Formula, Functional, Electron barrier [eV]
NiAl(110) on BN(110) (zinc blende structure), ML-r2SCAN+rVV10 with HSE06 band edges, 2.86